Estimates, from a fitted model

Table. ML-estimated bulk modulus [GPa].
Mn2Ag3Ga3Te8 39.7
Re3Sb7 126
Li2MnSb6Se11 35.1
Co3(AsO4)2 90
Ag6Sn2Se7 (C2/c) 37.5
Bi0.38Ir2O7Sm1.62 193
Ba2Co2CuO7Si 87
LiKMoO4 27.0